Machine-learning estimates, not calculations

diamond (C), Ti-vacancy complex (TiC–VC)
functional: ML-HSE06 hybrid DFT
remark: shallow levels aren't counted
transition level above valence band (0/-1): 2.09 eV

α-quartz SiO2 in P3221, F on O's site next to interstitial Na
functional: surrogate HSE06 hybrid DFT
remark: shallow levels aren't counted
transition level above valence band (0/-2): 7.59 eV

wurtzite AlN in P63mc, As-on-N substitution adjacent to a Sb-on-Al substitution (AsN–SbAl)
functional: estimated HSE06 hybrid DFT
remark: shallow levels aren't counted
transition level above valence band (+2/+1): 3.49 eV

monoclinic ZrO2 in P21/c, Al-on-Zr substitution adjacent to an O self-interstitial (Al_Zr–O_i)
functional: ML-HSE06 hybrid DFT
remark: shallow levels aren't counted
transition level above valence band (-1/-3): 2.73 eV

diamond cubic Si, substitutional Pt adjacent to an interstitial Ni atom (Pt_Si–Ni_i)
functional: ML-predicted HSE06 hybrid DFT
remark: shallow levels aren't counted
transition level above valence band (0/-1): 0.82 eV

wurtzite BeO, F-on-O substitution adjacent to an interstitial Cr atom (F_O–Cr_i)
functional: ML-estimated HSE06 hybrid DFT
remark: shallow levels aren't counted
transition level above valence band (+4/+3): 1.25 eV

monoclinic HfO2 in P21/c, P-on-O substitution adjacent to an interstitial N atom (P_O–N_i)
functional: ML-estimated HSE06 hybrid DFT
remark: shallow levels aren't counted
transition level above valence band (+4/+2): 2.25 eV

monoclinic Ga2O3, Cl-on-O substitution adjacent to a W-on-Ga substitution (ClO–WGa)
functional: surrogate HSE06 hybrid DFT
remark: shallow levels aren't counted
transition level above valence band (+3/+2): 1.94 eV